Cr4GeAs2Te (P2/m) was studied in ML-r2SCAN+rVV10, where its R at the reflectance dip equals 38.2 %.
Within ML-r2SCAN+U, Cu₂PtUSe₈ (Cmmm, #65) is found to have a (ρλ)_max (worst transport axis) of 131 ×10⁻¹⁶ Ω m².